{"compound": "tetragonal LaGe3As", "space_group": "I4mm", "method": "ML-DFT-r2SCAN", "absorptive part of the interband relative permittivity at 0.5 eV": 42.6}